Learned estimates of DFT results for materials that may not exist.

## CsBeScSe3 (Cmcm)
ML-r2SCAN+rVV10 results
bulk modulus B0: 34.8 GPa

## KSrScO3 (P213)
ML-r2SCAN meta-GGA results
bulk modulus B0: 63 GPa

## RbLiCN2 (P4/nmm)
ML-r2SCAN+rVV10 results
bulk modulus B0: 40.7 GPa

## LaBiSc2S6 (R3)
ML-r2SCAN meta-GGA results
bulk modulus B0: 72 GPa

## PaGa4HgPo3Br9 (P-1)
ML-r2SCAN+rVV10 results
bulk modulus B0: 12.7 GPa

## YAsO3 (R3m)
ML-r2SCAN meta-GGA results
bulk modulus B0: 76 GPa

## SbTcCr2O8 (C2/m)
ML-r2SCAN+U results
bulk modulus B0: 218 GPa

## Ti2CuVS4 (I-42m)
ML-r2SCAN meta-GGA results
bulk modulus B0: 90 GPa